Approximate values: calculated results with some random noise added.

Result for the Fe-O pair (Fe$_{Ga}$–O$_{N}$) in GaN (gallium nitride), approximate r²SCAN level, transition level above valence band (+1/0): about 1.68 eV.
The entry for S on As's site next to a vacancy of As in zinc-blende GaAs (F-43m) (remark: the host may rearrange around S_As–v_As(0); S_As–v_As(-1) can rearrange into a lower defect; the host may rearrange around S_As–v_As(-1); S_As–v_As can rearrange into a lower defect) records the approximate r²SCAN transition level above valence band (0/-1) as 1.24 eV.
Our approximate r²SCAN estimate of the transition level above valence band (-2/-3) for the Ga-Mg pair (Ga$_{Si}$–Mg$_{Si}$) in 4H-silicon carbide (No. 186) is about 1.51 eV.
Within the approximate r²SCAN approximation, the transition level above valence band (+1/0) for Ga on Si's site next to N on O's site in alpha-quartz SiO2 (P3221) takes the value about 1.22 eV.
Note that the approximate PBE0 transition level above valence band (+2/+1) for the B-Li pair (B$_{Al}$–Li$_{Al}$) in AlN (aluminum nitride) (remark: the host may rearrange around B_Al–Li_Al(+2); the host may rearrange around B_Al–Li_Al(+1)) is about 0.7 eV.
With the approximate r²SCAN functional, the transition level above valence band (+2/+1) for the W-Zn pair (W$_{In}$–Zn$_{Ga}$) in InGaZnO$_{4}$ (IGZO) (No. 10, chemically ordered alloy) works out to about 1.71 eV.
What does approximate r²SCAN give for the transition level above valence band (0/-1) of the Au-S pair (Au$_{Si}$–S$_{Si}$) in Si (silicon)? about 0.9 eV.
